Approximate values from a learned model for real and hypothetical materials:

Crystal, Symmetry, Method, Remark, Result
β-In0.5Ga1.5O3/β-ScGaO3 heterojunction on a (001) β-Al0.75In0.5Ga0.75O3 substrate, -, an ML model of a dielectric-dependent hybrid + spin-orbit coupling, this method failed a lab check, hole barrier from β-In0.5Ga1.5O3 into β-ScGaO3 0.0 eV
Mn11Fe(NbO4)12, Pm, ML-r2SCAN+U, -, conduction-band effective mass 5 m0
Ca2BCoO5, Cmc2_1, ML-HSE06, -, predicted bandgap 2.8 eV
Sr8Al12TeSO24, C2, ML-r2SCAN+rVV10, -, bulk modulus B_0 88 GPa
antimony trioxide, P2_1/c, "ML-r2SCAN+rVV10, quasi-harmonic to first order", -, direction-averaged linear expansion coefficient α_L(300 K) computed with the r2SCAN functional 12 ×10⁻⁶ K⁻¹
Pm-3m MgAg(100) on Fm-3m DyH2(110), -, ML-r2SCAN+rVV10, this method failed a lab check, work of separation per unit area 1.5 J/m²
BaSrCaMoO6, F-43m, ML-r²SCAN, -, "isotopically pure average lattice thermal conductivity at 300 K (r2SCAN, BTE) 1.4 W/m·K"
β-AlGaO3/β-Al0.25In0.25Ga1.5O3 heterojunction on a (−201) β-AlGaO3 substrate, -, an ML model of a dielectric-dependent hybrid + spin-orbit coupling, this method failed a lab check, electron barrier from β-AlGaO3 into β-Al0.25In0.25Ga1.5O3 -0.8 eV